- InCoNb2Si (space group C2/m, #12): ML-r2SCAN interband contribution to ε_2 at 1.5 eV 28
- BiSn4Ga5 (space group P4/mmm, #123): ML-r2SCAN interband contribution to ε_2 at 1.5 eV 32
- Sn5MgLa6 (space group P4_2mc, #105): ML-r2SCAN interband contribution to ε_2 at 1.5 eV 21
- In3Ir2Zr2Y (space group Amm2, #38): ML-r2SCAN interband contribution to ε_2 at 1.5 eV 30
- Ir2Mg2B (space group Immm, #71): ML-r2SCAN interband contribution to ε_2 at 1.5 eV 11
- Pd8Se (space group P-62m, #189): ML-r2SCAN interband contribution to ε_2 at 1.5 eV 32
- Bi2Cd3Mg3As2Se2 (space group Cmc2_1, #36): ML-r2SCAN+rVV10 interband contribution to ε_2 at 1.5 eV 6.0
- GaZn4Pd3Li2 (space group P-4m2, #115): ML-r2SCAN interband contribution to ε_2 at 1.5 eV 18